Machine-learning estimates, not calculations

* P63/mmc AlTi4N3(0001) on P63/mmc Co(10-10): surrogate r²SCAN+rVV10 work per unit area to separate the interface into two free surfaces 5.3 J m-2
* Mg(0001) (P6₃/mmc) on top of ZnCN₂(110) (I4̄2d): surrogate r²SCAN+rVV10 (remark: this method failed a lab check: work of separation) work per unit area to separate the interface into two free surfaces 0.6 J m-2
* NbGe₂(101̄0) (P6₂22) on top of RbNdS₂(101̄1) (R3̄m): surrogate r²SCAN+rVV10 (remark: this method failed a lab check: work of separation) work per unit area to separate the interface into two free surfaces 0.8 J m-2
* Sn(101) (I4₁/amd) on top of ZrO₂(110) (P2₁/c): surrogate r²SCAN+rVV10 (remark: this method failed a lab check: work of separation) work per unit area to separate the interface into two free surfaces 0.7 J m-2